amorphous zirconium-nickel-iridium-boron (68 at.% Zr, 18 at.% Ni, 7 at.% Ir and 7 at.% B) | ML-r²SCAN (remark: a learned potential made the glass; the modulus is about 15% above a fully relaxed glass's) | Young's modulus 80 GPa
amorphous Al49B26Si14Ba11 oxynitride with 34% N | ML-r2SCAN+rVV10 (remark: a learned potential made the glass) | Young's modulus 106 GPa
amorphous Si47Y33Pt20 oxide | ML-r2SCAN+rVV10 (remark: a learned potential made the glass) | Young's modulus 82 GPa
a-(Ga2O3)0.563(In2O3)0.118(ZnO)0.185(SnO2)0.134 | ML-r2SCAN+rVV10 (remark: a learned potential made the glass) | Young's modulus 116 GPa
amorphous Ba48La32Si20 oxide | ML-r2SCAN+rVV10 (remark: a learned potential made the glass) | Young's modulus 52.2 GPa
amorphous Si:H (51 at.% Si and 49 at.% H, 1.951 g/cm3) | ML-r2SCAN+rVV10 (remark: a learned potential made the glass) | Young's modulus 62 GPa
amorphous arsenic-selenium-sulfur (30 at.% As, 24 at.% Se and 46 at.% S) | ML-r2SCAN+rVV10 (remark: a learned potential made the glass) | Young's modulus 13.2 GPa
amorphous Ni51Si49 oxynitride with 17% N | ML-r2SCAN+rVV10 (remark: a learned potential made the glass) | Young's modulus 97 GPa
amorphous Nb₁₇.₆Zr₁₂.₈O₆₉.₆ | ML-r2SCAN+rVV10 (remark: a learned potential made the glass) | Young's modulus 95 GPa
amorphous La₁₇.₈Nb₁₅.₈O₆₆.₃ | ML-r2SCAN+rVV10 (remark: a learned potential made the glass) | Young's modulus 77 GPa
amorphous scandium-arsenic-sulfur (69 at.% Sc, 14 at.% As and 17 at.% S) | ML-r2SCAN+rVV10 (remark: a learned potential made the glass) | Young's modulus 79 GPa
amorphous Al51Zr32La17 oxide | ML-r2SCAN+rVV10 (remark: a learned potential made the glass) | Young's modulus 124 GPa
amorphous Zn₂₉.₉In₈Si₄Sn₂.₇O₅₅.₄ | ML-r2SCAN+rVV10 (remark: a learned potential made the glass) | Young's modulus 97 GPa
a-(SiO2)0.654(K2O)0.235(GeO2)0.111 | ML-r2SCAN+rVV10 (remark: a learned potential made the glass) | Young's modulus 37.9 GPa
amorphous Lu53Cu47 oxynitride with 40% N | ML-r2SCAN+rVV10 (remark: a learned potential made the glass) | Young's modulus 103 GPa
amorphous Hf₂₆Lu₁₀.₆O₅₃.₈N₉.₅ | ML-r2SCAN+rVV10 (remark: a learned potential made the glass) | Young's modulus 144 GPa